Estimated by a model fitted to DFT

* GaAsO4(0001) (P3121) covered by Re(0001) (P63/mmc): estimated r²SCAN+rVV10 (remark: this method failed a lab check: work of separation) work of separation 2 J/m^2